Estimates for ideal, clean interfaces

| Compound | Method | Remark | Work of separation W_sep [J/m²] |
|---|---|---|---|
| La(100) [Fm3̄m]/ThRh₃(110) [Pm3̄m] interface | estimated r2SCAN+rVV10 | - | 4.34 |
| MoC(101̄1) [P6̄m2]/CaI₂(0001) [P3̄m1] interface | estimated r2SCAN+rVV10 | this method failed a lab check: work of separation | 0.44 |
| CoSi₂(111) [Fm3̄m]/VNi₃(101) [I4/mmm] interface | estimated r2SCAN+rVV10 | - | 4.97 |
| Amm2 KNbO3(100) on P4/nmm Bi2OS2(001) | estimated r2SCAN+rVV10 | - | 0.32 |
| TiAl(001) [P4/mmm]/SrMg₂As₂(101̄1) [P3̄m1] interface | estimated r2SCAN+rVV10 | this method failed a lab check: work of separation | 1.58 |
| Fdd2 Y3Ge5(010) on Pnma GeS(100) | estimated r2SCAN+rVV10 | this method failed a lab check: work of separation | 0.68 |
| YbHg(110) [Pm3̄m]/Co₂FeAl(110) [Fm3̄m] interface | estimated r2SCAN+rVV10 | - | 2.42 |
| LaTe(100) [Fm3̄m]/C(111) [Fd3̄m] interface | estimated r2SCAN+rVV10 | this method failed a lab check: work of separation | 3.27 |